# A fitted model's guesses for known or invented materials (not first-principles results)

We ran ML-r2SCAN on Si$_2$TiN$_4$(110) surface [Pa-3, No. 205] and found that its E$_{surf}$ is 1.74 J/m2.
We ran ML-r2SCAN on the (010) surface of TiPdZn [Ama2] and found that its E$_{surf}$ is 1.75 J/m2.
We ran ML-r2SCAN on Zr$_4$Zn$_5$BN$_5$(100) surface [I4mm, No. 107] and found that its E$_{surf}$ is 1.22 J/m2.
We ran ML-PBEsol on a (11-3)-oriented surface of silver gold antimonide AgAuSb$_4$ [P2$_1$/c, No. 14] and found that its E$_{surf}$ is 0.54 J/m2.